A machine-learned model estimated all of the following values to approximate the stated functional; they are not calculations or measurements. Some random noise has been added.

With the surrogate HSE06 functional, the neutral-pair binding energy (positive when the pair is more stable than its separate neutral parts) for a complex of a single Li atom replacing Ca and substitutional Bi on the F site at nearest-neighbour separation in fluorite CaF2 works out to 4.6 eV.
In the surrogate r2SCAN+rVV10 description of the Cu(111)/Si-ended X1 oxyorthosilicate-type La2SiO5(010) junction incorporating C at 1/4 monolayer coverage (remark: this method failed a lab check: a work of adhesion's change between two substrates), the impurity-modified work of separation is 0.98 J/m².
The predicted binding energy (energy released when two neutral defects form a neutral pair) for one Nb atom in place of a host B atom paired with substitutional Ru on the B site at nearest-neighbour distance in BAs, using surrogate HSE06, is 1.0 eV.
For reference, the surrogate HSE06 interstitial detachment energy (cost of moving the added interstitial far from the cluster, all species neutral) for a vacant site bordered by two Ge in substitutional positions in silicon with interstitial Ta attached is 3.3 eV.
Density functional theory with surrogate HSE06 puts the pairwise binding energy for one Pt atom in place of a host Si atom and a single Sr atom replacing Si on neighbouring sites in SiGe, ordered as zinc blende (the real alloy is random) (remark: all defects neutral) at 1.2 eV.
System: germanium with interstitial Cr sitting right next to the C interstitial (remark: all defects neutral); functional: surrogate HSE06; pair binding energy: about 2.11 eV.
The short answer is that the surrogate HSE06 pair stabilization energy (energy saved by combining two neutral defects into a neutral complex) for a complex of the Al interstitial and interstitial Al at nearest-neighbour separation in SiGe, ordered as zinc blende (the real alloy is random) is 0.4 eV.
In the case of the Nb(110)/fluorite-type BaF2(110) interface with F at 2.2 atoms per nm² (remark: not checked against measurements), the work of separation from surrogate r2SCAN is 0.5 J/m2.
Density functional theory with surrogate r2SCAN+rVV10 puts the interfacial work of separation for an overlayer of RuAl(110) on MnP-type NiGe(011) with 4.9 atoms of B per square nanometre at the buried interface (remark: this method has passed no lab check, and failed one on pairs that react) at about 3.0 J/m².
For a system consisting of a pair of adjacent defects in silicon comprising substitutional Fe and one Cl atom in place of a host Si atom, the surrogate HSE06 neutral-state binding energy is 1.82 eV.
